AlN2Sc (#166) by ML-r2SCANh, of the electrons alone, at long wavelengths → refractive index 2.57
Ge2MnSe4 (#62) by ML-HSE → refractive index 3.13